ML estimates for possibly hypothetical materials

SiSn3RuSe (space group R3m) by ML-DFT-r2SCAN => longitudinal sound velocity 3.9 km s⁻¹
K3ScTe3 (potassium scandium telluride) (space group C2/m, no. 12) by ML-r²SCAN+rVV10 => longitudinal sound velocity 2.7 km s⁻¹
MgPSe (space group P-1, no. 2) by ML-DFT-r2SCAN => longitudinal sound velocity 4.5 km s⁻¹
Hf5BiZn4 intermetallic (space group P4/mmm, no. 123) by ML-DFT-r2SCAN => longitudinal sound velocity 3.7 km s⁻¹
Hf4Cu2AgZn intermetallic (space group R-3m, no. 166) by ML-DFT-r2SCAN => longitudinal sound velocity 3.9 km s⁻¹
Ba3RuO5 (barium ruthenium oxide) (space group Cccm, no. 66) by ML-DFT-r2SCAN => longitudinal sound velocity 4.8 km s⁻¹
In5Ga5P6S6 (space group P2/c) by ML-r²SCAN+rVV10 => longitudinal sound velocity 4.5 km s⁻¹
ScPtGa6 intermetallic (space group P4/mmm, no. 123) by ML-DFT-r2SCAN => longitudinal sound velocity 4.0 km s⁻¹
Y2Co3ZnGa4 intermetallic (space group P-4m2, no. 115) by ML-DFT-r2SCAN => longitudinal sound velocity 4.6 km s⁻¹
Rh2FePd3 intermetallic (space group P4/mmm, no. 123) by ML-DFT-r2SCAN => longitudinal sound velocity 5.2 km s⁻¹
Hf2CrVGe2 (hafnium chromium vanadium germanide) (space group Immm, no. 71) by ML-DFT-r2SCAN => longitudinal sound velocity 5.0 km s⁻¹
Zn6NiPd2 intermetallic (space group P-3m1, no. 164) by ML-DFT-r2SCAN => longitudinal sound velocity 4.4 km s⁻¹
Se11H9CeP2O7 (space group P-1, no. 2) by ML-r²SCAN+rVV10 => longitudinal sound velocity 2.8 km s⁻¹
YZnNi3Au3 intermetallic (space group Pm, no. 6) by ML-DFT-r2SCAN => longitudinal sound velocity 4.0 km s⁻¹
Ba2Rh5Al5 intermetallic (space group Amm2, no. 38) by ML-DFT-r2SCAN => longitudinal sound velocity 4.9 km s⁻¹
Y3GeTe (space group Pm-3m, no. 221) by ML-r²SCAN+rVV10 => longitudinal sound velocity 4.4 km s⁻¹
Nd3Si2Te8P2Br5 (space group C2/c) by ML-DFT-r2SCAN => longitudinal sound velocity 2.5 km s⁻¹
Ti2MnAl2Mo4Pd3 (space group P2, no. 3) by ML-DFT-r2SCAN => longitudinal sound velocity 5.9 km s⁻¹
Rb2NaCo(CAs)6 (space group P21/c) by ML-DFT-r2SCAN => longitudinal sound velocity 3.1 km s⁻¹
Pt3AuP (platinum gold phosphide) (space group C2/m, no. 12) by ML-DFT-r2SCAN => longitudinal sound velocity 3.8 km s⁻¹
Ta3Mn6V6CoW2 (space group P4/mmm, no. 123) by ML-DFT-r2SCAN => longitudinal sound velocity 5.4 km s⁻¹
Ca2HfGa2 (space group Immm) by ML-DFT-r2SCAN => longitudinal sound velocity 4.3 km s⁻¹
Pb2PtSe4 (lead platinum selenide) (space group Pbam, no. 55) by ML-DFT-r2SCAN => longitudinal sound velocity 2.6 km s⁻¹
Hf4CoCu12Si6Ge (space group P-42m) by ML-DFT-r2SCAN => longitudinal sound velocity 5.3 km s⁻¹
Sr8Ca4Zn3Cu (space group P4/mmm) by ML-DFT-r2SCAN => longitudinal sound velocity 3.3 km s⁻¹
Ba3ZrAl8 intermetallic (space group R3m, no. 160) by ML-DFT-r2SCAN => longitudinal sound velocity 5.0 km s⁻¹
Ca3CrGa7FeCo9 (space group P1, no. 1) by ML-DFT-r2SCAN => longitudinal sound velocity 4.8 km s⁻¹
CaSe2O5 (space group Pbcn) by ML-DFT-r2SCAN => longitudinal sound velocity 3.9 km s⁻¹
K2Sc2CdSiTe7 (space group I-42m) by ML-r²SCAN+rVV10 => longitudinal sound velocity 3.0 km s⁻¹
Sc4ZrPtTe2 (scandium zirconium platinum telluride) (space group P2/m, no. 10) by ML-DFT-r2SCAN => longitudinal sound velocity 4.5 km s⁻¹
YGeTaO6 (space group P21/c, no. 14) by ML-DFT-r2SCAN => longitudinal sound velocity 6.2 km s⁻¹
MnAl2WO8 (manganese aluminum tungsten oxide) (space group Cmmm, no. 65) by ML-r²SCAN+U => longitudinal sound velocity 8.2 km s⁻¹